Surrogate-model predictions:

Formula	Functional	Remark	Work of separation [J/m²]
TiAl(101) on Ta-ended TaB2(0001) (aluminium diboride structure)	ML-r2SCAN+rVV10	this method failed a lab check	4.6
Sn(100)/Ti-terminated orthorhombic perovskite-structured CaTiO3(010)	ML-r2SCAN+rVV10	this method failed a lab check	0.6
Ag(111) on KBr(001) (rock salt structure)	ML-r2SCAN+rVV10	this method failed a lab check	0.4
Ca(111)/Ti-terminated 211 MAX-structured Ti2AlN(0001)	ML-r2SCAN+rVV10	this method failed a lab check	2.3
Co(0001)/Sr-terminated cubic perovskite-structured SrMoO3(001)	ML-r2SCAN+rVV10	this method failed a lab check	1.4
Sn(100) on OsO2(110) (rutile structure)	ML-r2SCAN+rVV10	this method failed a lab check	1.8
Tl(0001)/FeB-structured TiB(210)	ML-r2SCAN+rVV10	this method failed a lab check	1.6
Zn(0001)/zircon-structured YVO4(100)	ML-r2SCAN+rVV10	this method failed a lab check	0.5
Nb(110) on Mo-ended Mo2B(001) (CuAl2 structure)	ML-r2SCAN+rVV10	this method failed a lab check	5.1
Ba(110)/B-type pentoxide-structured Ta2O5(100)	ML-r2SCAN+rVV10	this method failed a lab check	1.6
Os(0001)/Ga2O3(01−12) (corundum type)	ML-r2SCAN+rVV10	this method failed a lab check	2.0
Pt3Sn(111)/anti-CdI2-structured Ta2C(01−11)	ML-r2SCAN+rVV10	this method failed a lab check	3.8
CuAu(101)/Ta-terminated TaN(0001) (ε-TaN type)	ML-r2SCAN+rVV10	this method failed a lab check	4.5
Ir(001)/molybdenum disilicide-structured WSi2(110)	ML-r2SCAN+rVV10	this method failed a lab check	5.6
Ir(111)/anti-rutile-structured Ti2N(101)	ML-r2SCAN+rVV10	this method failed a lab check	4.3
Co(0001)/HfO2(101) (tetragonal zirconia type)	ML-r2SCAN+rVV10	this method failed a lab check	1.3
V(110)/FeB-structured ZrSi(111)	ML-r2SCAN+rVV10	this method failed a lab check	4.0
CuAu(101)/Ga2O3(01−12) (corundum type)	ML-r2SCAN+rVV10	this method failed a lab check	1.2
Pt(111)/anti-CdI2-structured Ta2C(01−12)	ML-r2SCAN+rVV10	this method failed a lab check	4.9
CuPd(110)/FeB-structured TiSi(110)	ML-r2SCAN+rVV10	this method failed a lab check	3.5
Hf(0001)/ilmenite-structured MgTiO3(0001)	ML-r2SCAN+rVV10	this method failed a lab check	2.4
Cu(111) on MgF2(101) (rutile structure)	ML-r2SCAN+rVV10	this method failed a lab check	0.5
Pb(001) on HfSi(210) (FeB structure)	ML-r2SCAN+rVV10	this method failed a lab check	1.3
Rh(111)/andalusite-structured Al2SiO5(001)	ML-r2SCAN+rVV10	this method failed a lab check	1.1
Co(0001)/B-terminated aluminium diboride-structured VB2(0001)	ML-r2SCAN+rVV10	this method failed a lab check	4.5
Al3Sc(111)/Si-terminated W5Si3-structured W5Si3(110)	ML-r2SCAN+rVV10	this method failed a lab check	2.6
Cr(110)/wurtzite-structured ZnO(10−10)	ML-r2SCAN+rVV10	this method failed a lab check	2.3
Ag(111)/rock salt-structured VN(110)	ML-r2SCAN+rVV10	this method failed a lab check	2.0
V(110)/Hf-terminated orthorhombic perovskite-structured SrHfO3(010)	ML-r2SCAN+rVV10	this method failed a lab check	2.0
Cu3Au(111)/Ga2O3(010) (β-gallia type)	ML-r2SCAN+rVV10	this method failed a lab check	1.6
Pb(001)/fluorite-structured CaF2(111)	ML-r2SCAN+rVV10	this method failed a lab check	0.2
Mo(110) on Ni2Si(210) (Co2Si structure)	ML-r2SCAN+rVV10	this method failed a lab check	4.6